Estimated by a model fitted to DFT

Formula	Symmetry	Case	Method	Result
quartz (silica)	P3₂21	C_O-Siᵢ associate	estimated HSE06	binding energy of the complex (energy released on pairing) for neutral pair from neutral constituents 5.25 eV
monoclinic hafnia	-	Lu_Hf-Oᵢ associate	surrogate HSE06	binding energy of the complex (energy released on pairing) for Lu_Hf× + Oᵢ•• → (Lu_Hf-Oᵢ)•• 0.68 eV
wurtzite aluminum nitride	P6₃mc	Fe_Al-Sc_Al associate	ML-estimated HSE06	binding energy of the complex (energy released on pairing) for Fermi energy at the valence band edge 0.12 eV
zinc-blende ZnS	-	P_S-Ti_Zn associate	ML-HSE06	binding energy of the complex (energy released on pairing) for P_S′ + Ti_Zn× → (P_S-Ti_Zn)′ 0.27 eV